Approximate values from a learned model for materials that may not exist.

[ML-r²SCAN] YMgB4 (Cmmm): density of states at the Fermi level with spin-orbit coupling = 0.148 per eV per atom